Rough figures, taken from calculations and perturbed at random

- zinc-blende GaAs (space group F-43m), Be on Ga's site next to C on As's site: approximate HSE06 binding energy (positive if they attract) (Fermi level at mid-gap) -0.5 eV